{"compound": "amorphous W79La12Si9 oxide", "method": "ML-r2SCAN+rVV10", "remark": "a learned potential made the glass", "mass density ρm [g/cc]": 5.33}
{"compound": "amorphous Ga18S46Se36", "method": "ML-r2SCAN+rVV10", "remark": "a learned potential made the glass", "mass density ρm [g/cc]": 3.42}
{"compound": "a-Sn28Zn6.4Hf1.1O64.5", "method": "ML-r2SCAN+rVV10", "remark": "a learned potential made the glass", "mass density ρm [g/cc]": 6.56}
{"compound": "a-Al24.2Mg12.3B5.9O57.5", "method": "ML-r2SCAN+rVV10", "remark": "a learned potential made the glass", "mass density ρm [g/cc]": 2.92}